About these data: all values are estimated by a machine-learned model of the named method and are neither calculated nor measured. Some random noise has been added.

The ML-estimated r²SCAN+rVV10 functional places the relaxed film-substrate work of separation for an interface holding carbon impurities at 3.7e14 cm⁻² between Cu3Au (111) and ZrO2 (101) (tetragonal zirconia type) (remark: this method failed a lab check: a work of adhesion's change between two substrates) at about 1.0 J/m².
[ML-estimated r2SCAN] The relaxed work of separation (impurity left on the energetically preferred surface) for Tl (0001) on Ga2O3 (100) (β-gallia type) with hydrogen at an areal density of 2.1 nm^-2 between them (remark: not checked against measurements) is 0.39 J/m².
Property: impurity-modified work of separation; system: W (110) on rhombohedral perovskite-type LaAlO3 (11-20) with 8.7 atoms of nitrogen per square nanometre where the two meet (remark: this method failed a lab check: a work of adhesion's change between two substrates); ML-estimated r²SCAN+rVV10 value: about 1.47 J/m².
Next is the K (110)/Si-terminated X1 oxyorthosilicate-type La2SiO5 (010) interface after the addition of chlorine at an areal density of 9.7 nm^-2 (remark: this method failed a lab check: a work of adhesion's change between two substrates), where ML-estimated r²SCAN+rVV10 puts the relaxed work of adhesion at about 0.72 J/m².
The ML-estimated r2SCAN relaxed separation work for the Nb (110)-on-TiAl-terminated antiperovskite-type Ti3AlC (111) interface carrying sulfur at a dose of 7.2e14 cm^-2 (remark: not checked against measurements) is 2.12 J/m².
With the ML-estimated r2SCAN functional, the relaxed work of adhesion for Co2Si-type Ni2Si (210) covered first with oxygen at 11.3 atoms per nm² and then with Os (0001) (remark: not checked against measurements) works out to 1.02 J/m².
Evaluating the relaxed separation energy per unit area for Al (001) in contact with ZrO2 (100) (polar orthorhombic hafnia type) across an interface containing chlorine at 12.6 atoms per nm² (remark: this method failed a lab check: a work of adhesion's change between two substrates) with ML-estimated r²SCAN+rVV10 gives 1.0 J/m².
With ML-estimated r2SCAN, the work of separation after relaxation for AgMg (110) deposited over hydrogen at a coverage of 0.50 ML on orthorhombic perovskite-type LaScO3 (100) (remark: not checked against measurements) is 1.2 J/m².
As for the Au (111)/O-terminated delafossite-type PtCoO2 (0001) boundary decorated with oxygen impurities at 6.3e14 cm⁻² (remark: not checked against measurements), the relaxed work of adhesion with ML-estimated r2SCAN comes out at about 0.3 J/m².
Property: relaxed interfacial work of separation; system: Rh (111) on ZrO2 (-111) (baddeleyite type) with chlorine at a coverage of 3/4 ML between them (remark: this method failed a lab check: a work of adhesion's change between two substrates); ML-estimated r²SCAN+rVV10 value: 0.5 J/m².
Entry for the interface between Ag (111) and ZrO2-terminated cubic perovskite-type BaZrO3 (001) containing 0.54 ML of oxygen (remark: not checked against measurements): ML-estimated r2SCAN interfacial work of separation (both surfaces relaxed, impurity retained by the one that binds it more strongly) = 1.2 J/m².
The work of separation (relaxed separated slabs minus the joined interface, per unit area, with the impurity on its preferred side) obtained with ML-estimated r²SCAN+rVV10 for ZrO2 (101) (tetragonal zirconia type) coated with Pd (001), with 1/4 ML of chlorine at the boundary (remark: this method failed a lab check: a work of adhesion's change between two substrates) is about 0.5 J/m².
Our ML-estimated r²SCAN+rVV10 estimate of the film-substrate work of separation (including relaxation, with the impurity remaining on the surface where it is more stable) for a film of Y (0001) on rock salt-type HfC (001) with 9.3 atoms/nm² of carbon at the interface (remark: this method has passed no lab check, and failed one on pairs that react) is about 2.1 J/m².
Entry for an interface holding 9.7e14 boron atoms per square centimetre between In (101) and δ-MoN-type MoN (0001) (remark: not checked against measurements): ML-estimated r2SCAN work of separation (relaxed separated slabs minus the joined interface, per unit area, with the impurity on its preferred side) = about 0.3 J/m².
Within ML-estimated r²SCAN+rVV10, the work of separation (relaxed separated slabs minus the joined interface, per unit area, with the impurity on its preferred side) for the Ca (001)/aluminium diboride-type ScB2 (10-11) interface after the addition of an amount of chlorine equivalent to 0.62 ML (remark: this method has passed no lab check, and failed one on pairs that react) comes to 1.8 J/m².
